rhombohedral BiI3(01-12) deposited on hexagonal WSe2(0001)
functional: ML-r2SCAN+rVV10 with HSE06 band edges
valence band lineup (film measured from the substrate): -1.47 eV

P3121 Te(10-10) on I-42d AgAlSe2(110), fit 2
functional: ML-r2SCAN+rVV10 with HSE06 band edges
valence band lineup (film measured from the substrate): 1.15 eV

bixbyite Dy2O3(110) deposited on monoclinic Ag2ZnSiO4(010)
functional: ML-r2SCAN+rVV10 with HSE06 band edges
remark: 4f levels left out
valence band lineup (film measured from the substrate): -0.42 eV

P21/c La2Si2O7(011) on Pnnm CaBr2(010), fit 2
functional: ML-r2SCAN+rVV10 with HSE06 band edges
valence band lineup (film measured from the substrate): -0.24 eV